# Surrogate-model predictions (not first-principles results)

Calculations on SrZn3RePbF14 in C2 (at 300 K) with ML-r²SCAN yield a lattice thermal conductivity κ_pure of isotopically pure material of 0.9 W m-1 K-1.